Surrogate-model predictions

crystal  method  remark  result
Pnma Pd3B(001) on I4/m Hf5Te4(110)  ML-predicted r2SCAN+rVV10  -  work of separation (WoS) 2 J/m²
La (0001) (P6<sub>3</sub>/mmc) on a Ba<sub>2</sub>MgWO<sub>6</sub> (111) (Fm-3m) substrate  ML-predicted r2SCAN+rVV10  this method failed a lab check: work of separation  work of separation (WoS) 1.75 J/m²
HfSi (001) (Pnma) on a CaGeN<sub>2</sub> (110) (I-42d) substrate  ML-predicted r2SCAN+rVV10  this method failed a lab check: work of separation  work of separation (WoS) 2.23 J/m²
Pm-3m Ti3InN(100) on R-3m NaInSe2(01-12)  ML-predicted r2SCAN+rVV10  this method failed a lab check: work of separation  work of separation (WoS) 2.18 J/m²
Al (111) on a NaTaO<sub>3</sub> (001) (orthorhombic perovskite structure) substrate  ML-predicted r2SCAN+rVV10  this method failed a lab check: a work of adhesion's change between two substrates  interfacial cleavage energy 0.96 J/m²
Mo<sub>2</sub>C (101) (Pbcn) on a CoPt (101) (P4/mmm) substrate  ML-predicted r2SCAN+rVV10  -  work of separation (WoS) 3.69 J/m²
Pnma PtGe(001) on Pnma ZrGe(110)  ML-predicted r2SCAN+rVV10  -  work of separation (WoS) 2.19 J/m²
Pm-3m YAg(111) on P6/mmm YCu5(0001)  ML-predicted r2SCAN+rVV10  -  work of separation (WoS) 3.09 J/m²
Ta<sub>2</sub>C (01-11) (P-3m1) on a BaGeO<sub>3</sub> (001) (P2<sub>1</sub>2<sub>1</sub>2<sub>1</sub>) substrate  ML-predicted r2SCAN+rVV10  this method failed a lab check: work of separation  work of separation (WoS) 1.26 J/m²
Fe (110) (Im-3m) on a ZrTe<sub>5</sub> (010) (Cmcm) substrate  ML-predicted r2SCAN+rVV10  -  work of separation (WoS) 1.37 J/m²
Fm-3m Th(100) on Fddd TiGe2(010)  ML-predicted r2SCAN+rVV10  -  work of separation (WoS) 2.4 J/m²
Pnma Pd3B(110) on Pnma Ni2Si(100)  ML-predicted r2SCAN+rVV10  -  work of separation (WoS) 3.55 J/m²
MgWO<sub>4</sub> (010) (P2/c) on a BP (110) (F-43m) substrate  ML-predicted r2SCAN+rVV10  -  work of separation (WoS) 0.42 J/m²
LuPd (110) (Pm-3m) on a MoP<sub>2</sub> (010) (Cmc2<sub>1</sub>) substrate  ML-predicted r2SCAN+rVV10  -  work of separation (WoS) 2.35 J/m²
MgCu<sub>2</sub> (100) (Fd-3m) on an Al<sub>2</sub>O<sub>3</sub> (01-12) (R-3c) substrate  ML-predicted r2SCAN+rVV10  this method failed a lab check: work of separation  work of separation (WoS) 1.49 J/m²
YPd<sub>3</sub> (111) (Pm-3m) on a SnSe (010) (Cmcm) substrate  ML-predicted r2SCAN+rVV10  this method failed a lab check: work of separation  work of separation (WoS) 1.64 J/m²
Ca (110) (Fm-3m) on a KI (110) (Fm-3m) substrate  ML-predicted r2SCAN+rVV10  this method failed a lab check: work of separation  work of separation (WoS) 0.33 J/m²
PtIn<sub>2</sub> (110) (Fm-3m) on a ZnSiAs<sub>2</sub> (110) (I-42d) substrate  ML-predicted r2SCAN+rVV10  this method failed a lab check: work of separation  work of separation (WoS) 1.23 J/m²
TiRu (100) (Pm-3m) on a W<sub>2</sub>B (001) (I4/mcm) substrate  ML-predicted r2SCAN+rVV10  -  work of separation (WoS) 5.38 J/m²
Fe (110) on a MoSi-terminated Mo<sub>3</sub>Si (001) (A15 structure) substrate  ML-predicted r2SCAN+rVV10  this method has passed no lab check, and failed one on pairs that react  interfacial cleavage energy 4.52 J/m²
Sr<sub>2</sub>Si (001) (Pnma) on a MgGeN<sub>2</sub> (010) (Pna2<sub>1</sub>) substrate  ML-predicted r2SCAN+rVV10  -  work of separation (WoS) 1.51 J/m²
V<sub>3</sub>Sn (100) (Pm-3n) on a ZnGeP<sub>2</sub> (100) (I-42d) substrate  ML-predicted r2SCAN+rVV10  this method failed a lab check: work of separation  work of separation (WoS) 2.77 J/m²
PtTe<sub>2</sub> (0001) (P-3m1) on an In (101) (I4/mmm) substrate  ML-predicted r2SCAN+rVV10  -  work of separation (WoS) 0.62 J/m²
Be (0001) (P6<sub>3</sub>/mmc) on a TiGa<sub>3</sub> (101) (I4/mmm) substrate  ML-predicted r2SCAN+rVV10  -  work of separation (WoS) 2.87 J/m²